Machine-learning estimates, not calculations

ML-r2SCAN+rVV10 predicts that P21/m TaSe3(10-1) on Im-3m Nb(110) has a work per unit area to separate the interface into two free surfaces of 2.48 J m-2.
ML-r2SCAN+rVV10 predicts that tetragonal Pd4S (001) on trigonal MgCl2 (0001) (remark: this method failed a lab check: work of separation) has a work per unit area to separate the interface into two free surfaces of 0.43 J m-2.
ML-r2SCAN+rVV10 predicts that cubic FeNi3 (110) on α-Pt2Si (112) has a work per unit area to separate the interface into two free surfaces of 3.59 J m-2.
ML-r2SCAN+rVV10 predicts that tetragonal Ti2N (111) on cubic SiC2N4 (110) (remark: this method failed a lab check: work of separation) has a work per unit area to separate the interface into two free surfaces of 1.19 J m-2.
ML-r2SCAN+rVV10 gives cubic MgAg (110) on fcc Th (100) a work per unit area to separate the interface into two free surfaces of 1.9 J m-2.
ML-r2SCAN+rVV10 predicts that bcc Na (100) on monoclinic Sc2Si2O7 (010) (remark: this method failed a lab check: work of separation) has a work per unit area to separate the interface into two free surfaces of 0.81 J m-2.
ML-r2SCAN+rVV10 predicts that hexagonal ScB2 (10-11) on TiSi2 (021) (Cmcm) has a work per unit area to separate the interface into two free surfaces of 2.8 J m-2.
ML-r2SCAN+rVV10 gives CsCl-type NdCd (110) on rhombohedral LaAlO3 (01-12) (remark: this method failed a lab check: work of separation) a work per unit area to separate the interface into two free surfaces of 1.81 J m-2.